ML estimates for real and hypothetical materials (not first-principles results):

With ML-r2SCAN meta-GGA, we obtain for the (11-20) surface of RaSrCuMgSi2O8 (P3m1) an estimated surface bandgap Eg of 0.7 eV.